# Predictions of a model fitted to DFT for real and hypothetical materials (not calculations)

When V8NaAg7Tl8Cl40 (C2) is calculated with ML-r2SCAN meta-GGA, the optical dielectric constant calculated with r2SCAN is 4.37. We ran ML-HSE06 hybrid DFT on Al6MoWO12 (P1, No. 1) and found that its ion-clamped dielectric constant is 3.86. When Ba2Hf2Si3O12 (P2_13, No. 198) is calculated with ML-r²SCANh, the ion-clamped dielectric constant is 3.04. When La6Ga11VO28 (C2, No. 5) is calculated with ML-r2SCAN meta-GGA, the ion-clamped dielectric constant is 3.80.